These calculated values have been blurred a little, so none is exact

| Compound | Space group | Case | Functional | Remark | Result |
|---|---|---|---|---|---|
| zinc-blende GaSb | - | N on interstitial sites with charge -1 | approximate HSE06 | r2SCAN's barrier changed by -0.35 eV from the smaller supercell to the larger, so it may not be converged in the cell's size; The final single points moved r2SCAN's barrier by +0.31 eV, so it depends on the k-points, or on which electronic state a run finds | migration barrier (in all three dimensions) 1.45 eV |
| ZrO2 | - | interstitially diffusing Cl [-1], tetragonal | approximate r2SCAN | The r2SCAN search in the smaller supercell gave a path whose top lies 0.7 eV above this path's highest saddle in that same cell; With this defect the whole of the smaller supercell can distort from the tetragonal structure, and fall in r2SCAN by 1.8 eV; The lowest form's or the saddle's largest moves, in the smaller cell and then in HSE06, add up to over 0.8 Å, so HSE06's value is less sure | diffusion barrier (within the (0 0 1) plane) 1.61 eV |
| rock-salt MgO | - | diffusing Pt interstitials [+2] | approximate r2SCAN | - | migration barrier (in all three dimensions) 0.61 eV |
| 3C-SiC | - | P(Si) diffusing via V(Si) in the 0 charge state, unpaired electrons: 1 | approximate r2SCAN | - | activation energy for migration (in all three dimensions) 4.46 eV |
| MoS2 | P63/mmc | mobile interstitial Fe with charge 0, bulk 2H, unpaired electrons: 2 | approximate r2SCAN | By the program's test, r2SCAN's top is a crossing of two electronic states, and not a smooth saddle; In r2SCAN, at the highest saddle, 1.0 electrons are in levels that lie above the host's conduction edge or under 0.15 eV below it, so they may be the host's, and the defect may not hold this charge there | rate-limiting migration barrier (within the (0 0 1) plane) 0.36 eV |
| zinc-blende ZnTe | - | vacancy-assisted In on Zn sites (with V_Zn) [-1] | approximate r2SCAN | - | diffusion barrier (in all three dimensions) 1.78 eV |
| zircon-type ZrSiO4 | - | interstitial vanadium diffusion, doubly positive, unpaired electrons: 3 | approximate hybrid DFT (HSE06) | - | ΔE_m ([0 0 1] direction) 0.6 eV |
| Si | - | N_Si-V_Si pair [-1], diamond-cubic, unpaired electrons: 2 | approximate r2SCAN | - | migration enthalpy (in all three dimensions) 2.83 eV |